Crystal, Space group, Method, Bulk/shear modulus ratio
trigonal Y3Se2S, P-3m1, ML-r²SCAN, 2.2
Pd2Rh, I4/mmm, ML-r²SCAN, 2.5
tetragonal NiPd2Se4, I4_1/a, ML-r²SCAN, 3.4
tetragonal Sc4SnSe3, P4/nmm, ML-r²SCAN+rVV10, 1.7
monoclinic Ni(O2)F2, P2/c, ML-r²SCAN+U+rVV10, 2.0
trigonal SrMg2InAu2, P-3m1, ML-r²SCAN, 2.2
LiYP4O12, C2/c, ML-r²SCAN, 1.5
triclinic C10H20N4O4Mo, P-1, ML-r²SCAN+rVV10, 2.1